Machine-learning estimates for real and hypothetical materials

Calculations on a dilute Ag solute in W (space group Im-3m) with ML-DFT (r2SCAN) yield a solution energy relative to the elemental solute of 2.68 eV. Calculations on CdGa18As18Se (space group R3) with ML-r2SCANh yield a static dielectric constant ε$_{0}$ of 13.0. With ML-DFT (r2SCAN), we obtain for Sr3Pt2 (space group R-3) an ω$_{p}$ of 2.04 eV. With ML-DFT (r2SCAN), we obtain for Sc$_{3}$W on an a-HfO$_{2}$ substrate (remark: a learned potential made the glass) an ideal work of separation with unrelaxed surfaces of 3.95 J/m2. Calculations on triclinic Mn$_{2}$P$_{3}$AuSe$_{4}$S$_{2}$ (space group P$\bar{1}$) (temp. 300 K) with ML-r2SCAN+rVV10 yield a lattice thermal conductivity without isotope scattering of 2.06 W/(m K). With ML-DFT (r2SCAN), we obtain for rhombohedral ScZr$_{2}$Fe (space group R$\bar{3}$c) a mean linear CTE at 300 K of 8.3 ×10⁻⁶ K⁻¹. With ML-r2SCAN+rVV10 with HSE06 band edges, we obtain for NiTe$_{2}$(0001) (P$\bar{3}$m1) on top of RbNdS$_{2}$(10$\bar{1}$4) (R$\bar{3}$m) (remark: this method failed a lab check; 4f levels left out) an electron barrier height of 1.96 eV. With ML-DFT (r2SCAN), we obtain for N6SiB11 (space group P-62m) a modulus of rigidity of 87 GPa. With ML-r2SCAN+U+rVV10, we obtain for the triclinic Li$_{2}$Mg$_{3}$Fe$_{5}$O$_{10}$ (001) surface (space group P$\bar{1}$) a specific surface energy of 1.02 J/m2. Calculations on Na2Be3Mo4O16 (space group P1) with ML-DFT (r2SCAN) yield a ΔE$_{f}$ of -2.33 eV/atom. With ML-r2SCAN on a learned potential's paths, we obtain for vacancy-mediated Te self-diffusion in cubic yttrium monotelluride (YTe) (space group Fm$\bar{3}$m) (path: the easiest) a migration energy of 1.37 eV. Calculations on a neutral Rh vacancy in CaRh2Al2 (space group I4/mmm) (Rh-rich) with ML-DFT (r2SCAN) yield a defect formation energy of 2.31 eV.